Ni₃Sn₄(20-1) grown on Sb₂S₃(100) was studied in ML-r2SCAN+rVV10 (remark: this method failed a lab check), where its work per unit area to separate the interface into two free surfaces equals 0.80 J/m2.

amorphous Sb–Te (31 at.% Sb and 69 at.% Te) was studied in ML-r2SCAN+D3 (remark: a learned potential made the glass), where its predicted band gap excluding tail states equals 0.87 eV.

Within ML-DFT (r2SCAN), a neutral Sr vacancy in SrPd2Ga (space group Pnma) (Sr-rich) is found to have a ΔEf of 2.93 eV.

CsAlS₂IO₁₂ (space group P312, #149) was studied in ML-DFT (r2SCAN), where its hole effective mass equals 13.9 m_0.